# ML estimates for real and hypothetical materials (not calculations)

La2PtSe in #166 by ML-r2SCAN+rVV10 -> bulk modulus B 73 GPa
film of Cr (110) on Zr-terminated aluminium diboride-type ZrB2 (0001) by ML-r2SCAN+rVV10 (remark: this method failed a lab check) -> work of separation (WoS) 4.30 J m⁻²
a-Sb48Te52 (at.%) by an ML model of a learned potential -> volumetric mass density 6.06 g/cm^3
In0.75Al0.25As0.5P0.5/InP interface, pseudomorphic on InP(001) by ML-HSE06 + SOC (remark: this method failed a lab check) -> Ec(second layer) - Ec(first layer) -0.10 eV
Rb3Y2ScTeSe8 in #5 by ML-r2SCAN+rVV10 -> estimated bandgap energy 1.71 eV
ordered AgCd0.5Zn0.5 (112) in #123 by ML-r2SCAN -> E_vac − EF 4.33 eV
K (110) (Im-3m)/CaSnO3 (010) (Pnma) stack by ML-r2SCAN+rVV10 with HSE06 band edges (remark: this method failed a lab check) -> n-type Schottky barrier height 0.23 eV
a-Hf0.61B0.3Mg0.09O1.24N0.35 by ML-r2SCAN+rVV10 (remark: a learned potential made the glass) -> volumetric mass density 7.51 g/cm^3
film of Ru (0001) on W5Si3-type W5Si3 (101) by ML-r2SCAN+rVV10 (remark: this method failed a lab check) -> work of separation (WoS) 4.98 J m⁻²
amorphous Hf30B70 at 2.340 g/cm³ by ML-r2SCAN+rVV10 (remark: a learned potential made the glass) -> energy of formation -0.47 eV per atom
I4/mcm Ta2B(001) on R3m InSe(0001) by ML-r2SCAN+rVV10 (remark: this method failed a lab check) -> work of interfacial separation 2.12 J m⁻²
Zn8MoWN8 (331) in #65 by ML-r2SCAN -> surface energy σ 0.75 J m⁻²
a-SnO2–In2O3–SiO2–ZnO (67.8 mol% SnO2, 13 mol% In2O3, 12.4 mol% SiO2, 6.8 mol% ZnO) by ML-r2SCAN with HSE06's shift (remark: a learned potential made the glass; this method failed a lab check) -> estimated band gap energy by the Tauc method 2.43 eV
CoSn (10-10) (P6/mmm) on ZrH2 (101) (I4/mmm) by ML-r2SCAN+rVV10 (remark: this method failed a lab check) -> work of interfacial separation 2.31 J m⁻²
MoNi3/Si (100) interface, with Cl segregation by ML-r2SCAN with HSE06 band edges (remark: this method failed a lab check) -> n-type Schottky barrier height 0.54 eV
GaAs0.8125P0.1875/InAs0.625P0.375 on In0.46Al0.54As(001) by ML-HSE06 + SOC (remark: this method failed a lab check) -> Ec(second layer) - Ec(first layer) -0.32 eV
MgInTiCl6 in #9 by ML-r2SCAN+U+rVV10 -> mh* 5.8 m0
CdZn3Se4 in Pmn21, (010) surface, from the bulk band edges by ML-HSE06 -> E_vac − E_VBM 6.25 eV
monolayer WSi2N4 on Zr(0001) by ML-r2SCAN+rVV10 with HSE06 band edges (remark: this method failed a lab check) -> n-type Schottky barrier height 0.41 eV
In0.625Ga0.375As0.8125P0.1875/InAsP (P content 87.5%) interface, pseudomorphic on In0.125Al0.875Sb(001) by ML-HSE06 + SOC (remark: this method failed a lab check) -> Ec(second layer) - Ec(first layer) 0.32 eV
amorphous C39B38Nb23 oxide by ML-r2SCAN+rVV10 (remark: a learned potential made the glass) -> elastic modulus 42.5 GPa
La0.5Bi0.5Al0.25Sc0.75O3/Y0.5Bi0.5Al0.25Sc0.75O3 interface, pseudomorphic on LaAl0.75Sc0.25O3(001) by an ML model of a dielectric-dependent hybrid + SOC (remark: this method failed a lab check) -> Ev(first layer) - Ev(second layer) -0.16 eV
Sr6MgZr(BO3)6 in #148 by ML-HSE06 -> estimated bandgap energy 6.18 eV
HoCo2Ge2 in #139, diffusion of interstitial Co, path: the easiest by ML-r2SCAN on a learned potential's paths -> activation barrier for hopping 1.04 eV
CsAg2PSe4 in I222, (001) surface by ML-r2SCAN+rVV10 -> surface energy σ 0.26 J m⁻²
Mg3Mo2Pt18 in Fd-3m by ML-r2SCAN -> mean linear CTE at 300 K 9.3 ppm/°C
CsHfTa2S6 (30-32) in #189 by ML-r2SCAN -> E_vac − EF 3.93 eV
LaZrSb2Ir4 in Cm by ML-r2SCAN -> room-temperature resistivity 77 uOhm cm
Fe3Sn2Ni4 in #12 by ML-HSE06 -> estimated bandgap energy 0.00 eV
ML Bi2Se3 on a Cu (110) electrode by ML-r2SCAN+rVV10 with HSE06 band edges (remark: this method failed a lab check) -> n-type Schottky barrier height -0.81 eV
RbAgScCl5 in #15 by ML-r2SCAN+rVV10 -> mh* 3.5 m0
Ca4Sb2O in #139, vanadium replacing Sb by ML-HSE06 (remark: further charges may be stable) -> charge-state transition level (0/-1) referenced to the VBM 0.92 eV